Calculated results with some random noise added

[approximate hybrid DFT (HSE06)] InGaZnO4 (P2/m), Sn on Ga's site next to a vacancy of In, an ordered alloy (remark: the host may rearrange around Sn_Ga–v_In(+1); Sn_Ga–v_In(-1) can rearrange into a lower defect; Sn_Ga–v_In can rearrange into a lower defect): ε(+/-) − E_v = 1.45 eV
[approximate hybrid DFT (HSE06)] monoclinic hafnium oxide (P2_1/c), (V(Hf) + Ti(Hf)) complex (remark: the host may rearrange around Ti_Hf–v_Hf(-2); Ti_Hf–v_Hf(-4) may not be converged; Ti_Hf–v_Hf can rearrange into a lower defect): ε(2-/4-) − E_v = 2.37 eV
[approximate hybrid DFT (HSE06)] gallium arsenide, (Si(As) + B(Ga)) complex (remark: B_Ga–Si_As(-1) can rearrange into a lower defect): binding energy E_b (E_F at the VBM, > 0 is attractive) = 0.1 eV
[approximate hybrid DFT (HSE06)] gallium nitride, (Cd(Ga) + B(Ga)) complex: binding energy E_b ((B(Ga)–Cd(Ga))^• formed from B(Ga)^• + Cd(Ga)^×, > 0 is attractive) = 0.32 eV
[approximate hybrid DFT (HSE06)] HfZrO4 (Pc), N on O's site next to Sc on Hf's site, an ordered alloy: binding energy E_b (neutral defects, > 0 is attractive) = 1.47 eV
[approximate DFT (r2SCAN)] Al2O3 (R-3c), Ca migration by the interstitial mechanism, corundum, charge +2: ΔE_m for 3D migration = 2.98 eV
[approximate hybrid DFT (HSE06)] monoclinic ZrO2 (P21/c), C on O's site next to interstitial F (remark: C_O–F_i(0) can rearrange into a lower defect; the host may rearrange around C_O–F_i(0); C_O–F_i can rearrange into a lower defect; F_i can rearrange into a lower defect): binding energy E_b ((C(O)–F(i))^× formed from C(O)^• + F(i)′, > 0 is attractive) = 1.53 eV
[approximate hybrid DFT (HSE06)] rutile GeO2 (P42/mnm), Ga on Ge's site next to Ga on Ge's site: binding energy E_b (neutral defects, > 0 is attractive) = 0.55 eV
[approximate hybrid DFT (HSE06)] 4H-silicon carbide, (C(i) + P(C)) complex: binding energy E_b ((P(C)–C(i))^• formed from P(C)^• + C(i)^×, > 0 is attractive) = 0.35 eV
[approximate hybrid DFT (HSE06)] silicon, (Ni(i) + Al(Si)) complex: binding energy E_b (neutral defects, > 0 is attractive) = 0.81 eV
[approximate hybrid DFT (HSE06)] monoclinic gallium oxide, (S(O) + Be(Ga)) complex: ε(+/-) − E_v = 2.04 eV
[approximate hybrid DFT (HSE06)] 2H-molybdenum disulfide (P6_3/mmc), (Ta(Mo) + P(S)) complex: binding energy E_b ((P(S)–Ta(Mo))^× formed from P(S)′ + Ta(Mo)′ + 2 h⁺, > 0 is attractive) = -0.53 eV
[approximate hybrid DFT (HSE06)] α-quartz silica, (Na(i) + C(O)) complex: binding energy E_b ((C(O)–Na(i))^× formed from C(O)′ + Na(i)^•, > 0 is attractive) = 1.85 eV
[approximate hybrid DFT (HSE06)] tungstenite (tungsten disulfide) (P6_3/mmc), point defect Re(W) (remark: the donor level of Re_W is probably too deep): E_c − ε(+/0) = 0.82 eV
[approximate hybrid DFT (HSE06)] cubic BAs (F-43m), C on As's site next to a vacancy of As (remark: C_As–v_As(0) can rearrange into a lower defect; v_As(0) can rearrange into a lower defect): binding energy E_b (neutral defects, > 0 is attractive) = 1.96 eV
[approximate DFT (r2SCAN)] zircon-type hafnium silicate, O-vacancy-assisted migration of O-site C, q=-2 (remark: At the highest saddle the closed shell isn't the lowest electronic state): E_m along [0 1 0] = 3.45 eV
[approximate DFT (r2SCAN)] Sc2O3 (Ia-3), Ni migration by the interstitial mechanism, bixbyite, charge 0: ΔE_m for 3D migration = 1.05 eV
[approximate DFT (r2SCAN)] gallium phosphide, interstitial Al (Al(i)) diffusion, q=+1: ΔE_m for 3D migration = 1.08 eV
[approximate hybrid DFT (HSE06)] anatase TiO2 (I41/amd), Mg on Ti's site next to Y on Ti's site (remark: the host may rearrange around Mg_Ti–Y_Ti(0)): ε(0/-) − E_v = 1.4 eV
[approximate hybrid DFT (HSE06)] CuAu-type In0.5Ga0.5As, (V(In) + Be(Ga)) complex, modeled as an ordered alloy (remark: Be_Ga–v_In(0) can rearrange into a lower defect; the host may rearrange around Be_Ga–v_In(0); Be_Ga–v_In can rearrange into a lower defect): ε(0/2-) − E_v = 0.95 eV
[approximate DFT (r2SCAN)] zircon-type ZrSiO4, interstitial W (W(i)) diffusion, q=+2, unpaired electrons: 2 (remark: If the spin changes on the way, to 0 unpaired electrons, the barrier in r2SCAN could be as low as 0.99 eV; If the spin changes on the way, to 0 unpaired electrons, the barrier in HSE06 could be as low as 1.05 eV): E_m along [0 0 1] = 1.47 eV
[approximate hybrid DFT (HSE06)] cubic diamond (carbon), (Be(C) + B(C)) complex: binding energy E_b ((B(C)–Be(C))′ formed from B(C)′ + Be(C)^×, > 0 is attractive) = 1.36 eV
[approximate hybrid DFT (HSE06)] c-boron nitride, (Mg(B) + C(B)) complex: binding energy E_b ((C(B)–Mg(B))^• formed from C(B)^• + Mg(B)^×, > 0 is attractive) = 0.32 eV
[approximate hybrid DFT (HSE06)] aluminum nitride, (N(i) + B(Al)) complex: binding energy E_b ((B(Al)–N(i))^•• formed from B(Al)^• + N(i)^•, > 0 is attractive) = 2.25 eV
[approximate hybrid DFT (HSE06)] tetragonal tin monoxide, O-vacancy-assisted migration of O-site F, q=+1: 2D migration barrier in the (0 0 1) plane = 1.58 eV
[approximate hybrid DFT (HSE06)] rhombohedral perovskite lanthanum aluminate, (Mg(Al) + Mg(Al)) complex: binding energy E_b ((Mg(Al)–Mg(Al))′′ formed from Mg(Al)′ + Mg(Al)′, > 0 is attractive) = -0.29 eV